Machine-learning estimates, not calculations

crystal & method & remark & work of separation W$_{sep}$ [J/m2] \\
\hline
Fm-3m Cs2PtCl6(111) on P63/mmc YSF(0001) & ML-r2SCAN+rVV10 & - & 0.36 \\
P6$_{3}$mc MoN(10$\bar{1}$0) on P6/mmm YSi$_{2}$(10$\bar{1}$0) & ML-r2SCAN+rVV10 & - & 2.66 \\
Fd$\bar{3}$m PrMg$_{2}$(110) on Fm$\bar{3}$m PbF$_{2}$(110) & ML-r2SCAN+rVV10 & this method failed a lab check: work of separation & 2.55 \\
Fm$\bar{3}$m Ni(111) on Fddd TiSi$_{2}$(010) & ML-r2SCAN+rVV10 & - & 3.92 \\
F-43m ZnS(110) on P4/nmm WO3(001) & ML-r2SCAN+rVV10 & - & 0.28 \\
Fm$\bar{3}$m LaS(100) on I$\bar{4}$2d AgInS$_{2}$(110) & ML-r2SCAN+rVV10 & this method failed a lab check: work of separation & 1.38 \\
P4mm BaTiO$_{3}$(100) on R$\bar{3}$m Ca$_{2}$AsI(10$\bar{1}$4) & ML-r2SCAN+rVV10 & - & 1 \\
P4$_{2}$/mnm RuO$_{2}$(110) on Pnma IrGe(001) & ML-r2SCAN+rVV10 & - & 1.7 \\
CaSnO$_{3}$(001)–Be(0001) interface & ML-r2SCAN+rVV10 & this method failed a lab check: a work of adhesion's change between two substrates & 2.65 \\
NiAl(110) on Y2SiO5(001) (X2 oxyorthosilicate structure) & ML-r2SCAN+rVV10 & this method failed a lab check: a work of adhesion's change between two substrates & 1.08 \\
Fd$\bar{3}$m MgRh$_{2}$O$_{4}$(110) on I4/m Ba$_{2}$CaWO$_{6}$(112) & ML-r2SCAN+rVV10 & - & 3.28 \\
R$\bar{3}$ SbI$_{3}$(0001) on Fm$\bar{3}$m PbS(111) & ML-r2SCAN+rVV10 & - & 0.25 \\
P6$_{3}$/mmc K$_{3}$Sb(0001) on P6$_{3}$mc AlN(0001)A & ML-r2SCAN+rVV10 & - & 1.1 \\
Pnma LaBO$_{3}$(101) on I$\bar{4}$2m NiSi$_{3}$P$_{4}$(100) & ML-r2SCAN+rVV10 & - & 0.61 \\
P-3m1 ZrTe2(0001) on P213 PdGa(100) & ML-r2SCAN+rVV10 & - & 0.81 \\
Fm$\bar{3}$m LiBr(100) on Cmc2$_{1}$ SrBi$_{2}$Ta$_{2}$O$_{9}$(100) & ML-r2SCAN+rVV10 & - & 0.78 \\
Fm-3m Rh(111) on Fd-3m LuRh2(110) & ML-r2SCAN+rVV10 & - & 4.21 \\
Sn-terminated CaSnO$_{3}$(010)–V(110) interface & ML-r2SCAN+rVV10 & this method failed a lab check: a work of adhesion's change between two substrates & 4.72 \\
Pmn2$_{1}$ WTe$_{2}$(001) on F$\bar{4}$3m HoNiSb(110) & ML-r2SCAN+rVV10 & this method failed a lab check: work of separation & 0.85 \\
Pm$\bar{3}$m YbIn(111) on I4/mmm Sr$_{2}$ZnN$_{2}$(001) & ML-r2SCAN+rVV10 & this method failed a lab check: work of separation & 0.98 \\
Fm-3m Ir(110) on P42/nmc ZrO2(001) & ML-r2SCAN+rVV10 & this method failed a lab check: work of separation & 1.84 \\
Pm$\bar{3}$n Nb$_{3}$Au(100) on Pm$\bar{3}$m ErMg(100) & ML-r2SCAN+rVV10 & - & 3.28 \\
R3m Ga$_{3}$PO$_{7}$(11$\bar{2}$0) on I4/mmm Ca$_{4}$As$_{2}$O(101) & ML-r2SCAN+rVV10 & - & 2.49 \\
P-4m2 InGaSb2(100) [zincblende (110)] on I-42d AgInTe2(110) & ML-r2SCAN+rVV10 & - & 0.98 \\